Machine-learning estimates, not calculations

[ML-r²SCAN+rVV10] hexagonal BaAgSb(0001) covered by tetragonal TiAl(001) (remark: this method failed a lab check: work of separation): separation work = 0.7 J m-2
[ML-r²SCAN+rVV10] P42/mnm IrO2(101) on Fd-3m Ge(111) (remark: this method failed a lab check: work of separation): separation work = 2.1 J m-2
[ML-r²SCAN+rVV10] tetragonal CaMoO4(001) covered by cubic NbC(100) (remark: this method failed a lab check: work of separation): separation work = 0.8 J m-2
[ML-r²SCAN+rVV10] P63/mmc AuSn(10-10) on Fd-3m Ge(111) (remark: this method failed a lab check: work of separation): separation work = 1.5 J m-2